- Mo4ZnV3Ti3 (201) (No. 1): ML-DFT (r2SCAN) CO adsorption energy (r2SCAN) -3.1 eV
- Zn2Rh (No. 64), neutral zinc-site vacancy, Zn-rich: ML-DFT (r2SCAN) formation energy 1.5 eV
- H6Ta4O13 (No. 4): ML-DFT (r2SCAN) average electron effective mass 1.7 mₑ
- C6H11ClNO2Rh (-111) (No. 2): ML-DFT (r2SCAN) γ_surf 0.1 J m⁻²
- single-layer ZrNCl in contact with Ir (111): ML-r2SCAN+rVV10 work per unit area to rigidly separate the interface 0.4 J m⁻²
- cubic Ag (111)/hexagonal BeO (0001)B stack, lattice match 3: ML-r2SCAN+rVV10 with HSE06 band edges (remark: this method failed a lab check) Schottky barrier to the conduction band 5.3 eV
- Ti4Ta2ScCN5 (101) (No. 139): ML-DFT (r2SCAN) OH adsorption energy (r2SCAN) -2.2 eV
- W solute in Ta at 450 K: ML-DFT (r2SCAN) ΔG_seg (bulk → GB) -0.2 eV
- SnGe3O8 (No. 6), calcium substitutional on germanium, under the most favorable growth conditions for the defect: ML-r2SCAN with HSE06 band edges (remark: further charges may be stable) defect formation energy E^f for a mid-gap Fermi level 4.3 eV
- CrPdGe2Sb2 (Pmma), (001) surface: ML-RPBE E_ads of OOH (RPBE) 3.8 eV
- silicon titanium aluminum oxynitride glass (Ti/(Si+Ti+Al) = 0.22, Al/(Si+Ti+Al) = 0.08, N/(N+O) = 0.08): ML-DFT (r2SCAN) (remark: a learned potential made the glass) predicted electronic gap counting tail states 2.6 eV
- single-layer MoS2 in contact with Pt3Sn (111): ML-r2SCAN+rVV10 work per unit area to rigidly separate the interface 0.9 J m⁻²
- Si0.58Hf0.22Ta0.2O2.1 glass: ML-DFT (r2SCAN) (remark: a learned potential made the glass) static relative permittivity 7.5
- GaSb–In0.625Al0.125Ga0.25As heterointerface grown on In0.625Al0.375As(001): ML-HSE06 with spin–orbit coupling (remark: this method failed a lab check) hole barrier from the first layer into the second layer 0.8 eV
- cubic CaF2 (111)/orthorhombic Sr2In2O5 (100) junction: ML-r2SCAN+rVV10 with HSE06 band edges hole barrier from the film into the substrate -4.4 eV
- amorphous Al oxynitride with 9% N: ML-r2SCAN+rVV10 (remark: a learned potential made the glass) density ρ 3.2 g/cm3